1. Sc3Hf/amorphous HfO2 interface, with 4.5 interfacial O atoms per nm²: ML-r²SCAN (remark: a learned potential made the glass) unrelaxed work of separation 3.92 J/m²
2. Ba3Ta/amorphous HfSiO4 interface, with 4.5 interfacial O atoms per nm²: ML-r²SCAN (remark: a learned potential made the glass) unrelaxed work of separation 2.42 J/m²
3. AuCa on amorphous SiO2: ML-r²SCAN (remark: a learned potential made the glass) unrelaxed work of separation 1.88 J/m²
4. crystalline Cr3Al/amorphous ZrO2 interface, with 2 interfacial O atoms per nm²: ML-r²SCAN (remark: a learned potential made the glass) unrelaxed work of separation 2.98 J/m²
5. largely disordered BeTa/amorphous ZrO2 interface, with 4.5 interfacial O atoms per nm²: ML-r²SCAN (remark: a learned potential made the glass) unrelaxed work of separation 3.55 J/m²
6. crystalline W3Pd/amorphous HfO2 interface: ML-r²SCAN (remark: a learned potential made the glass) unrelaxed work of separation 2.81 J/m²
7. Hf3In/amorphous Al2O3 interface: ML-r²SCAN (remark: a learned potential made the glass) unrelaxed work of separation 2.17 J/m²
8. BaAl/amorphous Al2O3 interface: ML-r²SCAN (remark: a learned potential made the glass) unrelaxed work of separation 1.88 J/m²